{"formula": "Ag1 Bi1 Te2", "sg": "#12", "xc": "ML-r2SCAN", "shear modulus μ [GPa]": 15.5}
{"formula": "SMnO4", "sg": "Cmcm", "case": "(112) surface, from the bulk band edges", "xc": "ML-r2SCAN+U", "VBM depth below vacuum [eV]": 7.39}
{"formula": "amorphous As42Ge16Te42", "xc": "ML-r2SCAN+rVV10", "remark": "a learned potential made the glass", "modulus of elasticity [GPa]": 22.6}
{"formula": "β-Al1.5Ga0.5O3/β-Al0.5In0.25Ga1.25O3 on β-Al0.75Ga1.25O3(−201)", "xc": "an ML model of a dielectric-dependent hybrid + spin-orbit coupling", "remark": "this method failed a lab check", "conduction-band offset (β-Al₀.₅In₀.₂₅Ga₁.₂₅O₃ minus β-Al₁.₅Ga₀.₅O₃) [eV]": -1.02}
{"formula": "In₀.₂₅Ga₀.₇₅As₀.₁₈₇₅Sb₀.₈₁₂₅/Al₀.₂₅Ga₀.₇₅Sb (substrate: GaSb(001))", "xc": "ML-HSE06 + spin-orbit coupling", "remark": "this method failed a lab check", "conduction-band offset (Al₀.₂₅Ga₀.₇₅Sb minus In₀.₂₅Ga₀.₇₅As₀.₁₈₇₅Sb₀.₈₁₂₅) [eV]": 0.49}
{"formula": "Ca1 Ge1 La2 O6", "sg": "#148", "case": "vacancy on the La sublattice (VLa), growth conditions giving the lowest defect formation energy", "xc": "ML-r2SCAN with HSE06 band edges", "remark": "further charges may be stable", "formation energy with the Fermi level at midgap [eV]": -0.48}
{"formula": "rhombohedral trifluoride-type aluminum fluoride (011̄2) with a ruthenium (0001) overlayer", "xc": "ML-r2SCAN+rVV10 with HSE06 band edges", "Φ_Bn [eV]": 2.34}
{"formula": "rutile iridium oxide (101) on a hexagonal cadmium selenide (101̄0) substrate", "xc": "ML-r2SCAN+rVV10 with HSE06 band edges", "remark": "this method failed a lab check", "Φ_Bn [eV]": 0.37}
{"formula": "amorphous Hf82Ti9La9 oxide", "xc": "ML-r2SCAN+rVV10", "remark": "a learned potential made the glass", "formation energy [eV per atom]": -3.71}
{"formula": "C3 N1 Nb4", "sg": "#221", "xc": "ML-PBEsol", "ΔH_f [eV per atom]": -0.76}
{"formula": "hexagonal titanium (101̄0)/pyrite-type ruthenium diselenide (100) interface", "xc": "ML-r2SCAN+rVV10", "remark": "this method failed a lab check", "work per unit area to separate the interface into two free surfaces [J/m^2]": 3.79}
{"formula": "Al2 Ca2 O9 Si2", "sg": "#2", "case": "vacancy on the O sublattice (VO)", "xc": "ML-r2SCAN with HSE06 band edges", "remark": "further charges may be stable", "ε(+1/0) − E_v [eV]": 3.36}